Surrogate-model predictions for real and hypothetical materials.

hexagonal ordered Hf0.5Zr0.5Be2 [P6/mmm, #191] by ML-r²SCAN -> elastic constant (C44) 123.0 GPa
cubic Rh4Ge3 [Fm-3, #202] by ML-r²SCAN -> elastic constant (C44) 63.5 GPa
rhombohedral Ti4Ge2N7 [R-3m, #166] by ML-r²SCAN -> elastic constant (C44) 40.1 GPa
orthorhombic VIn [Imma, #74] by ML-r²SCAN -> elastic constant (C44) 55.6 GPa
monoclinic ScTeAsPS7 [P2_1/c, #14] by ML-r2SCAN+rVV10 -> elastic constant (C44) 10.9 GPa
orthorhombic MgCoS2 [Pna2_1, #33] by ML-r²SCAN -> elastic constant (C44) 23.2 GPa
triclinic LaVSe2S2 [P-1, #2] by ML-r2SCAN+rVV10 -> elastic constant (C44) 13.0 GPa
hexagonal HfSe [P-6m2, #187] by ML-r²SCAN -> elastic constant (C44) 115.2 GPa
cubic Ba6PdAu [Pm-3, #200] by ML-r²SCAN -> elastic constant (C44) 7.3 GPa
tetragonal BaPd2Ga4 [I4_1/a, #88] by ML-r²SCAN -> elastic constant (C44) 36.6 GPa
tetragonal CrMnRh6 [P4/mmm, #123] by ML-r²SCAN -> elastic constant (C44) 177.2 GPa
orthorhombic Ag3Mg2TaO6 [Cmc2_1, #36] by ML-r²SCAN -> elastic constant (C44) 12.7 GPa
tetragonal Ta4Ru3Si [P4/mmm, #123] by ML-r²SCAN -> elastic constant (C44) 94.3 GPa
tetragonal Sr2MnRh4Au3 [P-4m2, #115] by ML-r²SCAN -> elastic constant (C44) 42.0 GPa
tetragonal CsGeBO4 [I-4, #82] by ML-r²SCAN -> elastic constant (C44) 35.4 GPa
TiCu6Sn2O12 [Cm] by ML-r²SCAN -> elastic constant (C44) 50.0 GPa
Zn4Ru5Au [P4/mmm] by ML-r²SCAN -> elastic constant (C44) 111.1 GPa
Sr2CaTaO6 [P21/c] by ML-r²SCAN -> elastic constant (C44) 59.1 GPa
monoclinic Sr8PtN2 [C2/m, #12] by ML-r2SCAN+rVV10 -> elastic constant (C44) 9.4 GPa
tetragonal La3Ni2Si2N3 [I4/mmm, #139] by ML-r²SCAN -> elastic constant (C44) 75.8 GPa
monoclinic La4Bi2NIn [P2/m, #10] by ML-r2SCAN+rVV10 -> elastic constant (C44) 35.2 GPa
cubic Ba2GaIrO6 [Fm-3m, #225] by ML-r²SCAN -> elastic constant (C44) 98.6 GPa
orthorhombic Ti3B4 [Immm, #71] by ML-r²SCAN -> elastic constant (C44) 220.2 GPa
rhombohedral La3MnCu11Si3 [R-3m, #166] by ML-r²SCAN -> elastic constant (C44) 39.6 GPa
hexagonal Pd3Au3Al2 [P-62m, #189] by ML-r²SCAN -> elastic constant (C44) 47.2 GPa
Ca2CuB10 [Pbam] by ML-r²SCAN -> elastic constant (C44) 77.9 GPa
orthorhombic LiAg5Au4 [Pmmm, #47] by ML-r²SCAN -> elastic constant (C44) 40.0 GPa
tetragonal ThMn12 [I-4m2, #119] by ML-r²SCAN -> elastic constant (C44) 62.4 GPa
triclinic BaY2Ge2O7F2 [P-1, #2] by ML-r²SCAN -> elastic constant (C44) 46.6 GPa
monoclinic La8Y4Fe6P6N9 [C2/m, #12] by ML-r²SCAN -> elastic constant (C44) 66.7 GPa
tetragonal Zr5IrLa4 [P4/mmm, #123] by ML-r²SCAN -> elastic constant (C44) 32.9 GPa
trigonal NiCoSn2 [P-3m1, #164] by ML-r²SCAN -> elastic constant (C44) 71.9 GPa